Rough figures, taken from calculations and perturbed at random

## SiGe, ordered as zinc blende (the real alloy is random), nearest-neighbour pair of B substituting for Ge and an empty Si lattice site
approximate HSE06 results
ε(0/-1) above the valence band maximum: -0.08 eV

## hexagonal La2O3, complex of the O interstitial and F on the O sublattice at nearest-neighbour separation
approximate HSE06 results
remark: the host may rearrange around F_O–O_i(+1); F_O–O_i(-1) has rearranged away from the named sites
transition level above valence band (+1/-1): 1.08 eV

## quartz (SiO2) (space group P3221), nearest-neighbor pair of a H_i interstitial and Mg on the Si site
approximate HSE06 results
remark: the host may rearrange around Mg_Si–H_i(+1)
ε(+1/0) above the valence band maximum: 0.95 eV

## α-Al2O3, nearest-neighbor pair of a H_i interstitial and substitutional zinc on the aluminum sublattice
approximate HSE06 results
transition level for 0/-2 relative to the VBM: 6.35 eV

## diamond, interstitial C next to interstitial C
approximate HSE06 results
ε(+1/0) above the valence band maximum: 0.16 eV

## monoclinic HfO2, complex of substitutional Ba on the Hf sublattice and substitutional F on the O sublattice
approximate HSE06 results
remark: the host may rearrange around Ba_Hf–F_O(+2); a lower state of Ba_Hf–F_O(+2) may be missing; the host may rearrange around Ba_Hf–F_O(+1)
ε(+2/+1) referenced to the valence band edge: 0.84 eV

## 4H-SiC, nearest-neighbor pair of a F interstitial and N on the C site
approximate HSE06 results
energy of the +2/0 transition above the valence band top: 0.79 eV

## HfZrO4 (space group Pc), substitutional scandium on the hafnium sublattice, an ordered alloy
approximate HSE06 results
remark: the host may rearrange around Sc_Hf(+1)
thermodynamic charge transition level (+1/0) from the valence band: 0.4 eV